| Crystal | Space group | Method | Remark | Result |
|---|---|---|---|---|
| Al3CaPt(100) slab | Pnma, #62 | ML-RPBE | - | CO adsorption energy using the revised PBE functional of Hammer, Hansen and Nørskov -0.94 eV |
| AlMn2Ti(130) slab | Cmcm, #63 | ML-r²SCAN | - | work function φ 4.08 eV |
| a-Zr25Hf6.1Lu2.7O66.2 | - | ML-r2SCAN+rVV10 | a learned potential made the glass | Young's modulus 140 GPa |
| amorphous silicon-tellurium-selenium (2 at.% Si, 95 at.% Te and 3 at.% Se) | - | ML-r2SCAN with HSE06's shift | a learned potential made the glass; this method failed a lab check | estimated E_g (Tauc) 0.49 eV |
| Pd2Ga on Si(110) | - | ML-r2SCAN with HSE06 band edges | this method failed a lab check | electron injection barrier 0.60 eV |
| P63/mmc Re(0001) on R-3m KNdS2(10-14) | - | ML-r2SCAN+rVV10 with HSE06 band edges | this method failed a lab check; 4f levels left out | electron injection barrier 0.47 eV |
| HfTa on amorphous Al2O3 | - | ML-r²SCAN | a learned potential made the glass; this method failed a lab check | effective metal work function 3.69 eV |
| film of rhombohedral KErS2(10-11) on trigonal SiO2(10-10) | - | ML-r2SCAN+rVV10 | this method failed a lab check | ideal work of separation 1.37 J/m2 |
| MnZrO4 | Cmmm | ML-PBE0 | - | low-frequency dielectric constant 34.0 |
| a-Sc0.7Zr0.3O1.5 on a GaN substrate | - | ML-r2SCAN with hybrid band edges | a learned potential made the glass; this method failed a lab check | conduction band offset (Sc0.7Zr0.3O1.5 relative to GaN) 1.54 eV |
| Cu2GeMoSe8Tl2 | P-1, #2 | ML-r2SCAN and r2SCAN+rVV10 | - | low-frequency dielectric constant 16.1 |
| Al6MnScY8 | Pmm2, #25 | ML-r²SCAN | - | modulus of rigidity (G) 38.9 GPa |
| monolayer arsenene/Pb(111) interface | - | ML-r2SCAN+rVV10 | - | unrelaxed separation energy per unit area 0.41 J/m2 |
| GaSbTa6 | Pm-3, #200 | ML-r²SCAN | - | bulk modulus K 196 GPa |
| BaCu5Pt2 | Fmm2, #42 | ML-r²SCAN | - | estimated band gap 0.00 eV |
| CaGe2InMn | I-4m2, #119 | ML-r²SCAN | - | bare plasma frequency ω_pl 3.24 eV |